Estimates from a network trained on simulations for possibly hypothetical materials (not first-principles results).

a-HfO$_{2}$ with an Au$_{3}$Lu overlayer was studied in ML-r²SCAN (remark: a learned potential made the glass; this method failed a lab check), where its effective work function equals 3.87 eV. Within an ML model of the study of adsorption in HSE06+D4 (starting from r²SCAN's structures), the tetragonal SeB (112) surface (space group P4$_{2}$/nmc) is found to have an adsorption energy of CO by HSE06+D4 of -0.89 eV. Within ML-r²SCAN+rVV10, melt-quenched amorphous Sb$_{26}$Ge$_{24}$S$_{35}$Se$_{15}$ (remark: a learned potential made the glass) is found to have a formation energy of -0.14 eV/atom. Within ML-r²SCAN, rhombohedral Y$_{6}$ZrAl$_{3}$Ni$_{3}$Ru (space group R-3m) is found to have a plasma frequency of 2.52 eV. triclinic Ti$_{2}$Mn$_{3}$Sn$_{4}$O$_{18}$ (space group P1) was studied in ML-r²SCAN+U, with HSE06's ε∞, where its static permittivity equals 20.4. Within ML-r²SCAN, monoclinic Li$_{2}$CoGaS$_{4}$ (space group Pc) (at 300 K) is found to have an isotopically pure lattice thermal conductivity of 11.0 W/(m K). the cubic V$_{6}$GaBi (100) surface (space group Pm-3) was studied in ML-r²SCAN, where its adsorption energy of H by r2SCAN equals -1.07 eV. hexagonal CuAlO$_{2}$(10-10) deposited on cubic BaSnO$_{3}$(110) was studied in ML-r²SCAN+rVV10 with HSE06 band edges, where its valence offset (film less substrate) equals 2.07 eV. C15H9Br3Nb2O2 (space group C2) was studied in ML-r²SCAN+rVV10, where its energy of formation equals -0.28 eV per atom. the orthorhombic MgFeBi$_{2}$ (021) surface (space group Cmcm) was studied in ML-r²SCAN, where its work function equals 4.03 eV. Within ML-r²SCAN, tetragonal Be$_{9}$Cu$_{11}$Ag$_{2}$ (space group I-4m2) is found to have a shear modulus of 67 GPa. trigonal NaAlSnP$_{2}$ (space group P3m1) was studied in ML-r²SCAN+rVV10, where its predicted band gap equals 1.06 eV.